| compound | space group | case | theory | remark | result |
|---|---|---|---|---|---|
| Mg₆O₈Zr | Cm | - | ML-DFT (r2SCAN) | - | hole mass 3.03 m_e |
| amorphous SiO2/HfO2 with an oxide layer of 50% Hg and 50% W | - | - | ML-DFT (r2SCAN) | a learned potential made the glass; this method failed a lab check; the HfO2 is largely crystalline | threshold shift -0.659 V |
| amorphous silicon titanium yttrium oxynitride (Si₀.₇₈Ti₀.₁₉Y₀.₀₃O₀.₉₉₃N₀.₆₆₂) | - | - | ML-hybrid DFT (HSE06) | a learned potential made the glass | predicted gap with tail states 3.03 eV |
| AlN(101̄0)/LaCu₂ interface | - | - | ML-r2SCAN with HSE06 band edges | this method failed a lab check | electron barrier 2.75 eV |
| BaBr₂(100) [Pnma] grown on TiW(100) [Fd3̄m] [bcc (100)] | - | - | ML-r2SCAN+rVV10 | this method failed a lab check | work of separation 0.93 J/m² |
| InAlP₂(110)/LaPd₃ interface | - | - | ML-r2SCAN with HSE06 band edges | this method failed a lab check | electron barrier 1.14 eV |
| OsScZn | Cmce | (310) surface | ML-r2SCAN+rVV10 | - | surface energy 1.95 J/m2 |
| C₄Hf₂Ti₃ | C2/m | (401̄) surface | ML-RPBE | - | adsorption energy of Cl by RPBE -2.33 eV |